Neural-network predictions for possibly hypothetical materials.

We ran an ML model of a calculation of effective masses (r2SCAN on HSE06's structure, without spin-orbit coupling) on MgLa2GeN4 in I-42m and found that its mean hole mass is 1.1 mₑ.

When B6UO12 in R-3 is calculated with ML-r²SCAN, the hole mass is 6 m_e.

We ran ML-HSE06 with spin-orbit coupling where it matters, averaged at 300 K, over all directions on RbNa2BN2 in I4/mmm and found that its mean hole mass in HSE06 is 2.4 mₑ.

When KAgBr6 in P-1 is calculated with ML-r2SCAN+rVV10, the hole mass is 1.6 m_e.

When Sr2Ca(HPO4)2(H2PO4)2 in P2_1/c is calculated with ML-r²SCAN, the hole mass is 19 m_e.

We ran ML-r2SCAN+rVV10 on ordered Sb2Se2.5S0.5 in P2_1/m and found that its hole mass is 0.8 m_e.

We ran ML-r2SCAN+rVV10 on OsCl2F in R3m and found that its hole mass is 3.1 m_e.

When AgMn6(As3O10)(As2O7)2 in P21/m is calculated with ML-r2SCAN+U, the hole mass is 10 m_e.

When Cu11Zn4O15 in Pm is calculated with ML-r²SCAN, the hole mass is 2.4 m_e.

When ZrSi2Sn2GeO12 in P2 is calculated with ML-r²SCAN, the hole mass is 4 m_e.

We ran ML-r2SCAN+rVV10 on Rb2MgGeS4 in Fddd and found that its hole mass is 2.1 m_e.

We ran ML-r²SCAN on LaMg2ScO5 in Cmcm and found that its hole mass is 1.7 m_e.

We ran ML-r²SCAN on NaZnPO4 in P42 and found that its hole mass is 7 m_e.

When Be2HfPdO6 in R3 is calculated with ML-r2SCAN+U, the hole mass is 4 m_e.

When RbLiNpTe3 in Cmcm is calculated with ML-r2SCAN+rVV10, the hole mass is 1.7 m_e.

We ran ML-r2SCAN+U on RbSrFe3O6 in P-42c and found that its hole mass is 5 m_e.